ML estimates (not calculations).

Within ML-r²SCAN, Ce4Nb14O23 [Cmmm] is found to have a K/μ of 1.98.

Within ML-r²SCAN, Ta2Cu13Si2Ni2Pd [Cmcm] is found to have a K/μ of 2.55.

C11H9CsN2O6As [No. 2] was studied in ML-r²SCAN+rVV10, where its K/μ equals 2.63.

MgMn2Pd3 [No. 10] was studied in ML-r²SCAN, where its K/μ equals 2.11.

La2Mg3Cu2 [No. 12] was studied in ML-r²SCAN, where its K/μ equals 2.30.

Within ML-r²SCAN, ScNi3Ge2 [No. 147] is found to have a K/μ of 2.65.

MnPd3O8 [No. 166] was studied in ML-r²SCAN, where its K/μ equals 1.83.

Within ML-r²SCAN, Mn4Sn3Sb [Pmm2] is found to have a K/μ of 1.41.

Y6MgS8 [No. 225] was studied in ML-r²SCAN, where its K/μ equals 1.56.

Te3Au4Si4 [Immm] was studied in ML-r²SCAN, where its K/μ equals 3.00.

InAgSn [No. 87] was studied in ML-r²SCAN, where its K/μ equals 5.24.

Pd2YRh4In [No. 123] was studied in ML-r²SCAN, where its K/μ equals 2.65.

Nb4V4GaMo3W4 [No. 47] was studied in ML-r²SCAN, where its K/μ equals 3.02.

NaCdRuS3 [No. 15] was studied in ML-r²SCAN, where its K/μ equals 2.25.

SrGa2(P2O7)2 [No. 15] was studied in ML-r²SCAN, where its K/μ equals 1.58.

Within ML-r²SCAN, Ta3Ni3Ga2 [I4/mmm] is found to have a K/μ of 2.77.

Within ML-r²SCAN, Ag2BeSnS4 [No. 82] is found to have a K/μ of 3.28.

Within ML-r²SCAN, Y2CoCu4Ni [No. 65] is found to have a K/μ of 2.63.

NbRhCo4 [Cmcm] was studied in ML-r²SCAN, where its K/μ equals 2.35.

Sr2AgSn3 [No. 8] was studied in ML-r²SCAN, where its K/μ equals 2.82.

Within ML-r²SCAN, Ba2Pd5Bi [I4mm] is found to have a K/μ of 3.60.

Within ML-r²SCAN, Sr3Ni2Ga3 [C2/m] is found to have a K/μ of 1.86.

Sc4PdZn2Al [No. 38] was studied in ML-r²SCAN, where its K/μ equals 2.09.

ScGeS3 [No. 11] was studied in ML-r²SCAN+rVV10, where its K/μ equals 1.92.